ML estimates for materials that may not exist:

Q: What does ML-r2SCAN meta-GGA give for amorphous W69Cu22Al9 (remark: a learned potential made the glass; the modulus is about 15% above a fully relaxed glass's)?
A: The Young's modulus is 191 GPa.

Task: estimate the ML-r2SCAN meta-GGA result for glassy Fe48Co29Zr17Ga6 (remark: a learned potential made the glass; the modulus is about 15% above a fully relaxed glass's).
Answer: Young's modulus 127 GPa

Task: estimate the ML-r2SCAN meta-GGA result for glassy Fe84Na14Nb2 (remark: a learned potential made the glass; the modulus is about 15% above a fully relaxed glass's).
Answer: Young's modulus 88 GPa

Task: estimate the ML-r2SCAN+rVV10 result for Al2O3-ZrO2-B2O3-SiO2 glass (29.5 mol% ZrO2, 15.5 mol% SiO2 and 14.7 mol% B2O3, balance Al2O3) (remark: a learned potential made the glass).
Answer: Young's modulus 117 GPa

Q: What does ML-r2SCAN+rVV10 give for CaO/La2O3-doped SiO2 glass (13.2 mol% CaO and 9.9 mol% La2O3) (remark: a learned potential made the glass)?
A: The Young's modulus is 69 GPa.

Q: What does ML-r2SCAN+rVV10 give for Ga2O3-Al2O3-In2O3-SiO2 glass (26.1 mol% SiO2, 18.3 mol% Al2O3 and 15.7 mol% In2O3, balance Ga2O3) (remark: a learned potential made the glass)?
A: The Young's modulus is 109 GPa.

Task: estimate the ML-r2SCAN meta-GGA result for glassy Fe53Sn32W11Si4 (remark: a learned potential made the glass; the modulus is about 15% above a fully relaxed glass's).
Answer: Young's modulus 91 GPa

Q: What does ML-r2SCAN+rVV10 give for Fe48Se36As11S5 glass (remark: a learned potential made the glass)?
A: The Young's modulus is 44.8 GPa.

Task: estimate the ML-r2SCAN+rVV10 result for Al0.8Bi0.16Zr0.04OxNy glass (N/(N+O) = 0.46) (remark: a learned potential made the glass).
Answer: Young's modulus 153 GPa

Task: estimate the ML-r2SCAN+rVV10 result for amorphous La53Fe47 oxynitride with 28% N (remark: a learned potential made the glass).
Answer: Young's modulus 83 GPa

Q: What does ML-r2SCAN+rVV10 give for H51Sn31N12O6 glass (2.318 g/cm3) (remark: a learned potential made the glass)?
A: The Young's modulus is 71 GPa.

Q: What does ML-r2SCAN+rVV10 give for Si50N39O11 glass (2.637 g/cm3) (remark: a learned potential made the glass)?
A: The Young's modulus is 177 GPa.

Q: What does ML-r2SCAN+rVV10 give for Fe47Te40Ge13 glass (remark: a learned potential made the glass)?
A: The Young's modulus is 40.7 GPa.

Task: estimate the ML-r2SCAN+rVV10 result for MgO-BaO-Ta2O5 glass (36.5 mol% BaO and 17.6 mol% Ta2O5, balance MgO) (remark: a learned potential made the glass).
Answer: Young's modulus 72 GPa

Task: estimate the ML-r2SCAN+rVV10 result for In2O3-Al2O3-HfO2-SnO2 glass (20 mol% HfO2, 13.3 mol% SnO2 and 10.8 mol% Al2O3, balance In2O3) (remark: a learned potential made the glass).
Answer: Young's modulus 117 GPa

Task: estimate the ML-r2SCAN+rVV10 result for amorphous Ta83Si13Al4 oxide (remark: a learned potential made the glass).
Answer: Young's modulus 87 GPa

Task: estimate the ML-r2SCAN+rVV10 result for amorphous Al64Hf36 oxynitride with 50% N (remark: a learned potential made the glass).
Answer: Young's modulus 176 GPa

Task: estimate the ML-r2SCAN+rVV10 result for amorphous Fe73Al20B7 oxide (remark: a learned potential made the glass).
Answer: Young's modulus 106 GPa

Q: What does ML-r2SCAN+rVV10 give for As68Te26Sb6 glass (remark: a learned potential made the glass)?
A: The Young's modulus is 24.7 GPa.

Task: estimate the ML-r2SCAN+rVV10 result for HfO2-Ga2O3-In2O3 glass (18.5 mol% Ga2O3 and 18.5 mol% In2O3, balance HfO2) (remark: a learned potential made the glass).
Answer: Young's modulus 126 GPa

Q: What does ML-r2SCAN+rVV10 give for As41Se36Te23 glass (remark: a learned potential made the glass)?
A: The Young's modulus is 16.7 GPa.

Q: What does ML-r2SCAN meta-GGA give for Fe48B46W6 glass (remark: a learned potential made the glass; the modulus is about 15% above a fully relaxed glass's)?
A: The Young's modulus is 238 GPa.

Q: What does ML-r2SCAN+rVV10 give for Hf0.68Ti0.32O2 glass (remark: a learned potential made the glass)?
A: The Young's modulus is 143 GPa.

Q: What does ML-r2SCAN+rVV10 give for amorphous Ga21Si11Se68 (remark: a learned potential made the glass)?
A: The Young's modulus is 20.8 GPa.